crystal, method, rigid work of separation [J/m^2]
monolayer TiS3 on ZrSiTe, ML-r²SCAN+rVV10, 0.30
1L-GaSe on a Sn(101) electrode, ML-r²SCAN+rVV10, 0.28
monolayer SnO on Nb2CS2, ML-r²SCAN+rVV10, 0.27
1L-Bi2Se3 on a Pb(111) electrode, ML-r²SCAN+rVV10, 0.45
monolayer SnS2 on ZrSiSe, ML-r²SCAN+rVV10, 0.23
1L-ZrSe2 on a TaN(110) electrode, ML-r²SCAN+rVV10, 1.82
1L-MoSSe (Se side down) on a Cu3Au(111) electrode, ML-r²SCAN+rVV10, 0.75
1L-ZrS2 on a 1T-TaS2 electrode, ML-r²SCAN+rVV10, 0.25
1L-GaTe on a Fe(100) electrode, ML-r²SCAN+rVV10, 1.55
1L-PbI2 on a Cu(111) electrode, ML-r²SCAN+rVV10, 0.42
1L-MoSe2 on a Mg(0001) electrode, ML-r²SCAN+rVV10, 0.50
1L-PtTe2 on a Pt(100) electrode, ML-r²SCAN+rVV10, 2.09
1L-MoSe2 on a ZrSiTe electrode, ML-r²SCAN+rVV10, 0.29
1L-PtTe2 on an As(0001) electrode, ML-r²SCAN+rVV10, 0.30
1L-HfS2 on a WSi2(110) electrode, ML-r²SCAN+rVV10, 0.80
1L-WSSe (Se side down) on a ZrC(100) electrode, ML-r²SCAN+rVV10, 0.48